Surrogate-model predictions

## film of BaNb7O9(001) on YSb(100)
ML-predicted r2SCAN+rVV10 results
work of separation: 1.45 J/m²

## P4/mmm FePt(101) on R-3m HgIn(10-14)
ML-predicted r2SCAN+rVV10 results
work of separation: 2.24 J/m²

## film of MgTa2O6(101) on Te2O5(001)
ML-predicted r2SCAN+rVV10 results
work of separation: 1.19 J/m²

## film of Ti5Si3(0001) on tetragonal ZrO2(101)
ML-predicted r2SCAN+rVV10 results
remark: this method failed a lab check: work of separation
work of separation: 1.99 J/m²

## film of NbAs2(10-1) on MgPd(100)
ML-predicted r2SCAN+rVV10 results
work of separation: 2.18 J/m²

## film of LaTaO4(100) on ZnSe(110)
ML-predicted r2SCAN+rVV10 results
work of separation: 0.77 J/m²

## film of NbSb2(001) on Sr3BiN(110)
ML-predicted r2SCAN+rVV10 results
remark: this method failed a lab check: work of separation
work of separation: 1.05 J/m²

## film of MoC(10-10) on monoclinic ZrO2(111)
ML-predicted r2SCAN+rVV10 results
remark: this method failed a lab check: work of separation
work of separation: 1.07 J/m²

## film of SrO2(001) on BaTe3(001)
ML-predicted r2SCAN+rVV10 results
work of separation: 0.24 J/m²

## film of ThN(111) on LiNbO3(11-20)
ML-predicted r2SCAN+rVV10 results
remark: this method failed a lab check: work of separation
work of separation: 2.7 J/m²

## film of monoclinic BiVO4(11-1) on MoSe2(0001)
ML-predicted r2SCAN+rVV10 results
work of separation: 0.32 J/m²

## I41/amd Sn(110) on P21/c ZrO2(110)
ML-predicted r2SCAN+rVV10 results
remark: this method failed a lab check: work of separation
work of separation: 0.73 J/m²

## film of Cu(100) on As2Te3(001)
ML-predicted r2SCAN+rVV10 results
remark: this method failed a lab check: work of separation
work of separation: 1.58 J/m²

## film of Ni3Se2(10-11) on MgSiAs2(101)
ML-predicted r2SCAN+rVV10 results
remark: this method failed a lab check: work of separation
work of separation: 0.88 J/m²

## R-3m SrCeN2(10-14) on C2221 Y3TaO7(010)
ML-predicted r2SCAN+rVV10 results
work of separation: 1.19 J/m²

## P63/mmc MnBi(10-10) on P6222 NbSi2(0001)
ML-predicted r2SCAN+rVV10 results
work of separation: 1.72 J/m²